Surrogate-model predictions for possibly hypothetical materials (not simulated directly):

According to ML-r2SCAN meta-GGA, SmAg2Sb2 (space group I4/mmm) has a C11 of 101 GPa.
At the ML-r2SCAN+rVV10 and r2SCAN level, RaAg2SiSe4 (space group I222) shows an energy-harvesting figure of merit FOM_max of 0.12 GPa.
At the ML-r2SCAN+rVV10 shifted to the HSE06 gap level, CrInI4 (space group I-4) shows a refractive index at 589 nm for light polarized along c of 2.49.
According to ML-r2SCAN meta-GGA, SrCuSnGe2 (space group I4mm) has an abs. cross section per particle volume (small sphere in water, 400–700 nm) of 13.5 μm²/μm³.
According to ML-r2SCAN and r2SCAN+rVV10, BaAu2GeSeS3 (space group P1) has a birefringence δ of 0.282.
According to ML-r2SCAN+rVV10, PtCo3Se8 (space group C2/m) has a ħω of the lowest plasmon of 21.3 eV.
According to ML-r2SCAN meta-GGA, YbGa (space group Pm-3m) has a mean sound speed of 2.12 km s⁻¹.
According to ML-r2SCAN+U, neutral V_Lu in Lu2TiMoO6 (space group P3) (Lu-rich) has a net moment change of 0.67 μB.